Estimates, from a fitted model

For each compound: ML-estimated minimum direct gap [electron volts]; ML-estimated θ_D [K]; ML-estimated volume per atom [Å³]; ML-estimated elastic modulus E [GPa]
Ba<sub>9</sub>Ga<sub>6</sub>FeN<sub>13</sub> (barium gallium iron nitride) | 1.8 290 18.3 88
manganese carbodiimide (MnCN<sub>2</sub>) | 3.3 412 11.9 84
Al<sub>0.67</sub>Ga<sub>1.33</sub>O<sub>3</sub> (aluminum gallium oxide) | 6.1 660 9.8 273
CBr | 3.8 168 21 16.2
CrSi<sub>4</sub>P<sub>4</sub> | 1.0 570 16.6 167
Mg6Mn3Fe3Ni2O14 | 2.6 566 10.1 187
ordered Mo<sub>0.5</sub>W<sub>0.5</sub>O<sub>2</sub> | 1.3 518 11.1 277